Neither calculated nor measured, every value below is a machine-learned model's estimate of what the named method would find. Some random noise has been added.

At the ML-r2SCAN level, the best-site segregation energy (interface minus semiconductor interior) for one Ge atom in place of a host Si atom at the Si(001) face beneath a layer of amorphous Nb2O5 (remark: an idealized interface; a learned potential made the glass) is -0.11 eV.
The entry for interstitial Ni at the Ge(001) face beneath a layer of Sr (remark: an idealized interface) records the ML-r2SCAN segregation energy per atom (most stable interface position minus a position inside the semiconductor) as -1.4 eV.
With ML-r2SCAN, the segregation energy (minimum dopant energy over interface sites minus its energy within the semiconductor) for the CoSi2/Si(110) heterointerface hosting an interstitial C atom (remark: an idealized interface) is about -2.1 eV.
For a system consisting of one W atom in an interstitial position added to the vacancy-centred B4V cluster in Ge (Fd-3m), the ML-HSE06 neutral-interstitial binding energy is 4.9 eV.
ML-HSE06 predicts the binding energy (energy released when two neutral defects form a neutral pair) for the 1NN complex of a single B interstitial with the B-on-Ge substitution in SiGe, ordered as zinc blende (the real alloy is random) to be about 1.9 eV.
Note that the ML-r2SCAN energy of segregation (dopant at the optimal interface site minus dopant in the semiconductor) for one Hf atom in an interstitial position located at the Si(001)/CaAl2 boundary (remark: an idealized interface) is -2.9 eV.
With exchange and correlation described by ML-HSE06, the interstitial trapping energy for silicon containing the Mn_i defect attached to the vacancy-dopant cluster B2V (remark: all defects neutral) is 3.5 eV.
ML-r2SCAN relaxed work of separation (cost per unit area of detaching the film, with the impurity on the more favourable face) for the Sb(0001)/Ta-ended ε-Fe2N-type Ta2N(10-11) boundary decorated with C at 9.2 atoms per nm² (remark: not checked against measurements): 0.6 J/m².
With the ML-r2SCAN+rVV10 functional, the separation energy per unit area (after relaxation, impurity kept on the side that minimizes the energy) for a film of Ru(0001) on Zr-ended CaZrO3(010) (orthorhombic perovskite structure) with Zr at 0.40 monolayer coverage at the interface (remark: this method failed a lab check: a work of adhesion's change between two substrates) works out to about 2.81 J/m2.
The ML-r2SCAN value of the dopant segregation energy (positive if the dopant prefers the semiconductor interior to every interface site) for interstitial Mn at the boundary between Ge(110) and a film of Ru2Si (remark: an idealized interface) is about -3.11 eV.
The ML-r2SCAN+rVV10 number for the work of separation of fluorite-type CeO2(111) covered first with 5.2e14 C atoms per square centimetre and then with Sn(100) (remark: this method failed a lab check: a work of adhesion's change between two substrates) is 0.52 J/m2.
